Neither calculated nor measured, every value below is a machine-learned model's estimate of what the named method would find. Some random noise has been added.

Modelling one Se atom in place of a host O atom as a nearest neighbour of one P atom in place of a host O atom in quartz-type GeO2 with ML-estimated HSE06, one finds that the neutral binding energy (referenced to the two isolated neutral defects, positive if pairing is favoured) is about 0.2 eV.
For a system consisting of one Mg atom in place of a host Si atom placed at the Os-on-Si(001) interface (remark: an idealized interface), the ML-estimated r2SCAN dopant segregation energy (best interface site relative to the semiconductor interior, negative if the interface is preferred) is -3.8 eV.
The ML-estimated r2SCAN functional places the interfacial segregation energy (energy at the preferred interface site, taking the semiconductor interior as zero) for the Pd_i defect at the buried interface of Zn-covered Ge(001) (remark: an idealized interface) at -2.27 eV.
This section concerns Ba occupying one Ga site and the Ni-on-Ga substitution on neighbouring sites in zinc-blende GaAs, whose neutral binding energy (referenced to the two isolated neutral defects, positive if pairing is favoured) in ML-estimated HSE06 is about 0.86 eV.
